Surrogate-model predictions

| crystal | method | remark | work of separation [J/m²] |
|---|---|---|---|
| AgMg(110) on top of niobium nitride (001) (rock salt type) | ML-r²SCAN+rVV10 | this method has passed no lab check, and failed one on pairs that react | 1.43 |
| orthorhombic platinum digermanide (110)/orthorhombic niobium monoboride (010) | ML-r²SCAN+rVV10 | - | 3.51 |
| tungsten(110) on top of Ta-terminated ditantalum nitride (10−11) (ε-Fe2N type) | ML-r²SCAN+rVV10 | this method has passed no lab check, and failed one on pairs that react | 5.07 |
| orthorhombic strontium stannate (010)/tetragonal PZT 50/50 (110) [perovskite (100)] | ML-r²SCAN+rVV10 | - | 2.82 |
| cubic scandium antimonide (100)/orthorhombic CaNb2O4(100) | ML-r²SCAN+rVV10 | this method failed a lab check: work of separation | 1.19 |
| cubic Ti3AlC(100)/hexagonal cobalt(10-10) | ML-r²SCAN+rVV10 | - | 4.03 |
| I4/mcm BaTe2(112) on P21/c Ag2SiS3(001) | ML-r²SCAN+rVV10 | - | 0.55 |
| cubic zirconium nitride (100)/hexagonal beryllium oxide (11-20) | ML-r²SCAN+rVV10 | this method failed a lab check: work of separation | 2.31 |
| tetragonal yttrium tetraboride (110)/cubic lithium fluoride (100) | ML-r²SCAN+rVV10 | this method failed a lab check: work of separation | 0.77 |
| P-43m Cu3NbSe4(100) on I4/mmm K2MgH4(001) | ML-r²SCAN+rVV10 | - | 0.83 |
| hexagonal molybdenum diselenide (0001)/orthorhombic TlAgTe(101) | ML-r²SCAN+rVV10 | - | 0.33 |
| orthorhombic Ru4Si3(001)/cubic TiRe(110) | ML-r²SCAN+rVV10 | - | 4.85 |
| P-6m2 NbN(10-11) on R-3m BaTiF6(01-12) | ML-r²SCAN+rVV10 | this method failed a lab check: work of separation | 1.57 |
| CuPd(110) on top of B-terminated ditantalum boride (001) (CuAl2 type) | ML-r²SCAN+rVV10 | this method has passed no lab check, and failed one on pairs that react | 4 |
| orthorhombic HfGeTe4(010)/tetragonal BST50(100) [perovskite (110)] | ML-r²SCAN+rVV10 | - | 0.32 |
| tetragonal Nb4O5(100)/orthorhombic silver copper sulfide (110) | ML-r²SCAN+rVV10 | this method failed a lab check: work of separation | 1.98 |
| tetragonal zinc tin arsenide (110)/cubic rubidium hexachloroplatinate (100) | ML-r²SCAN+rVV10 | - | 0.22 |
| cubic Ti3AlC(111)/cubic lithium sulfide (111) | ML-r²SCAN+rVV10 | this method failed a lab check: work of separation | 0.8 |
| Im-3m W(110) on Pnma PtGe(101) | ML-r²SCAN+rVV10 | - | 3.94 |
| hexagonal nickel antimonide (10-10)/tetragonal dimolybdenum boride (001) | ML-r²SCAN+rVV10 | - | 2.72 |
| cubic YMg(110)/rhombohedral Ba3Nb2O8(0001) | ML-r²SCAN+rVV10 | this method failed a lab check: work of separation | 0.98 |
| orthorhombic Ir2Si(100)/hexagonal zirconium(0001) | ML-r²SCAN+rVV10 | - | 5.85 |
| Fm-3m MgS(100) on I-42d CaGeN2(110) | ML-r²SCAN+rVV10 | - | 1.47 |
| Re(0001) on NbB(010) (CrB structure) | ML-r²SCAN+rVV10 | this method has passed no lab check, and failed one on pairs that react | 4.85 |